Surrogate-model predictions

4H-silicon carbide, (Lu_C–F_i) defect complex by ML-estimated HSE06 -> binding energy (positive if they attract) (Lu_C(+2) + F_i(+1) → Lu_C–F_i(+3)) 1.6 eV
diamond cubic silicon in Fd-3m, no. 227, pair made of a substitutional In atom and a substitutional vanadium atom by surrogate HSE06 -> binding energy (positive if they attract) (between neutral defects) 1.46 eV
hafnia (HfO2) in Pca21, no. 29, (K_Hf–Si_Hf) defect complex by ML-estimated HSE06 -> binding energy (positive if they attract) (between neutral defects) 1.1 eV
wurtzite AlN in P63mc, Fe on Al's site next to a vacancy of N by surrogate HSE06 -> binding energy (positive if they attract) (Fermi level at the conduction band's bottom) 1.28 eV